Estimated by a model fitted to DFT

Task: estimate the ML-estimated HSE06 result for Nb on Hf's site next to interstitial Mn in monoclinic HfO2.
Answer: charge-neutral pair binding energy 0.45 eV

Task: estimate the ML-predicted HSE06 result for S on Si's site next to Ti on Si's site in silicon.
Answer: complex binding energy, S_Si(+2) + Ti_Si(0) → S_Si–Ti_Si(+2) 0.68 eV